# Output of a DFT surrogate for known or invented materials (not first-principles results)

Calculations on NiO(100) covered by AuSn4(010) with ML-r2SCAN+rVV10 with HSE06 band edges (remark: this method failed a lab check) yield an n-SBH of 2.6 eV. With ML-r2SCAN+rVV10 with HSE06 band edges, we obtain for InN(0001)A covered by Nb(110) (remark: this method failed a lab check) an n-SBH of -0.6 eV. Calculations on PbTi3O7(001) covered by Cd(0001) with ML-r2SCAN+rVV10 with HSE06 band edges (remark: this method failed a lab check) yield an n-SBH of 0.6 eV. Calculations on rhombohedral Al2O3(01-12) covered by Sb2Te(0001) with ML-r2SCAN+rVV10 with HSE06 band edges (remark: this method failed a lab check) yield an n-SBH of 4.5 eV. With ML-r2SCAN+rVV10 with HSE06 band edges, we obtain for MgAl2O4(110) covered by YbPd(110) (remark: this method failed a lab check) an n-SBH of 2.7 eV. Calculations on Cu2HgSiS4(110) covered by Cu2SnTe3(101) with ML-r2SCAN+rVV10 with HSE06 band edges (remark: this method failed a lab check) yield an n-SBH of 0.7 eV. Calculations on Bi2Te3(0001) covered by Rh2P(100) with ML-r2SCAN+rVV10 with HSE06 band edges (remark: this method failed a lab check) yield an n-SBH of -0.6 eV. With ML-r2SCAN+rVV10 with HSE06 band edges, we obtain for ferroelectric orthorhombic HfO2(100) covered by Y2C(0001) (remark: this method failed a lab check) an n-SBH of 1.1 eV. With ML-r2SCAN+rVV10 with HSE06 band edges, we obtain for P63/mmc Cd(10-10) on P-3m1 HfSe2(0001) (remark: this method failed a lab check) an n-SBH of 0.2 eV. With ML-r2SCAN+rVV10 with HSE06 band edges, we obtain for CaNb2O4(010) covered by Cu(100) (remark: this method failed a lab check) an n-SBH of 2.1 eV. Calculations on As2Te3(001) covered by LaCu2(10-11) with ML-r2SCAN+rVV10 with HSE06 band edges (remark: this method failed a lab check) yield an n-SBH of 0.1 eV. With ML-r2SCAN+rVV10 with HSE06 band edges, we obtain for I4/mcm Hf2Ge(112) on R-3m Bi2GeTe4(0001) (remark: this method failed a lab check) an n-SBH of -0.3 eV.